A fitted model's guesses

When the (121) surface plane of Ba₈Al₆GaFe₂Pt₅ [No. 82] is calculated with ML-r2SCAN+rVV10, the surface energy γ is 0.69 J/m².
We ran ML-r2SCAN+rVV10 on the (110) surface of LiAgCdSiS4 [I-4] and found that its surface energy γ is 0.68 J/m².
When the (010) surface of LaZn2AlSi [Imm2] is calculated with ML-r2SCAN+rVV10, the surface energy γ is 1.30 J/m².
When the (100) surface plane of BaCuAg₂ [No. 63] is calculated with ML-r2SCAN meta-GGA, the surface energy γ is 0.73 J/m².
We ran ML-r2SCAN+rVV10 on the (010) surface of Ba12Pt5Ag [C2/m] and found that its surface energy γ is 0.38 J/m².
When the (110) surface plane of Ga₃₂P₃₁O [No. 215] is calculated with ML-r2SCAN+rVV10, the surface energy γ is 1.02 J/m².
We ran ML-r2SCAN meta-GGA on the (210) surface of Mg3HgO4 [P-43m] and found that its surface energy γ is 1.35 J/m².
When the (112) surface plane of SrSc₅P₁₈ [No. 44] is calculated with ML-r2SCAN+rVV10, the surface energy γ is 0.92 J/m².